Surrogate-model predictions

ML-predicted r²SCAN+rVV10 run on ThSe2(001)/MgBr2(0001) stack finished: ideal work of separation (W_sep) = 0.26 J m-2